Task: estimate the ML-r2SCAN+rVV10 result for tetragonal magnesium cadmium zinc selenide (MgCd₂Zn₂Se₅) [I4̄m2].
Answer: average electron effective mass 0.144 m0

Q: What does ML-r2SCAN+rVV10 give for tetragonal Zn₈Te₇S [P4̄2m]?
A: The average electron effective mass is 0.145 m0.

Task: estimate the ML-r²SCAN result for monoclinic barium rhodium protactinium sulfide (Ba₂RhPaS₆) [C2/c].
Answer: average electron effective mass 2.57 m0

Task: estimate the ML-r2SCAN+rVV10 result for triclinic C₁₄H₁₁N₃O₅ [P1̄].
Answer: average electron effective mass 7.8 m0

Q: What does ML-r2SCAN+rVV10 give for C16H20F2OS [P-1]?
A: The average electron effective mass is 7.1 m0.

Q: What does ML-r2SCAN+rVV10 give for trigonal rubidium lithium titanium chloride (RbLiTiCl₆) [P312]?
A: The average electron effective mass is 12.8 m0.

Task: estimate the ML-r2SCAN+U+rVV10 result for monoclinic Fe₂PoBr₈ [C2/m].
Answer: average electron effective mass 2.04 m0

Task: estimate the ML-r2SCAN+rVV10 result for monoclinic RbScP₂S₇ [Pc].
Answer: average electron effective mass 2.49 m0

Q: What does ML-r2SCAN+rVV10 give for trigonal Sr₆Sb₃As [P31c]?
A: The average electron effective mass is 0.34 m0.

Q: What does ML-r2SCAN+rVV10 give for rhombohedral Ca₃GeBr₈ [R3̄m]?
A: The average electron effective mass is 0.76 m0.

Q: What does ML-r2SCAN+rVV10 give for trigonal magnesium zirconium chloride (MgZrCl₆) [P3̄1c]?
A: The average electron effective mass is 7.5 m0.

Q: What does ML-r2SCAN+rVV10 give for cubic potassium sodium thallium chloride (K₂NaTlCl₆) [F4̄3m]?
A: The average electron effective mass is 0.65 m0.